{"compound": "CdSiF6", "space_group": "R-3", "method": "ML-HSE06", "electronic permittivity": 2.1}
{"compound": "CuMg6O(VO4)4(11-20)", "space_group": "R-3m", "method": "ML-r2SCAN", "ionization energy [eV]": 6.2}
{"compound": "TiO2(100) (P4_2/mnm) contacted by trigonal Ta2N(11-2-1)", "method": "ML-r²SCAN+rVV10 with HSE06 band edges", "remark": "this method failed a lab check", "electron barrier [eV]": 0.5}
{"compound": "VPd14Sn(001)", "space_group": "Cm", "method": "ML-RPBE", "adsorption energy of HCOO by RPBE [eV]": -0.5}
{"compound": "Sn2Se3S", "space_group": "P-1", "method": "ML-r²SCAN+rVV10", "formation energy [eV per atom]": -0.5}
{"compound": "BaRhGaH", "space_group": "P4/nmm", "method": "ML-r2SCAN", "estimated band gap [eV]": 0.0}
{"compound": "Cu2MoO6", "space_group": "C2/c", "method": "ML-r2SCAN", "bulk modulus [GPa]": 40}
{"compound": "glassy Zr0.51Hf0.3Al0.19O1.2N0.47", "method": "ML-r²SCAN+rVV10", "remark": "a learned potential made the glass", "density [g/cm³]": 6.6}
{"compound": "Hg2Pt3F", "space_group": "Cmcm", "method": "ML-r²SCAN+D4", "formation energy [eV per atom]": -0.3}
{"compound": "Hg2Ga2S5", "space_group": "C2", "method": "ML-r2SCAN", "estimated band gap [eV]": 1.5}
{"compound": "Ra2Al2O5", "space_group": "Pbca", "method": "ML-HSE06", "estimated band gap [eV]": 5.0}
{"compound": "amorphous Al0.8Mg0.2O1.02N0.25 on monolayer MoS2", "method": "ML-r²SCAN with hybrid band edges", "remark": "a learned potential made the glass; this method failed a lab check", "electron barrier [eV]": 2.3}
{"compound": "Pb2NpO5", "space_group": "Immm", "method": "ML-PBE0", "electronic permittivity": 5.1}
{"compound": "Ag2CdSnSe2S2", "space_group": "C2", "system": "interstitial Rh", "method": "an ML model of the study of a defect (r²SCAN+rVV10, against HSE06's band edges)", "remark": "further charges may be stable", "defect's formation energy in mid-gap, under the growth that favours it [eV]": 2.6}
{"compound": "Rh4Zn3Ge", "space_group": "P4/mmm", "system": "Rh vacancy diffusion, path: the easiest", "method": "ML-r²SCAN on a learned potential's paths", "migration barrier [eV]": 2.4}
{"compound": "Zr dissolved in Ti at 500 K", "method": "ML-r2SCAN", "free energy of segregation to grain boundaries [eV]": -0.2}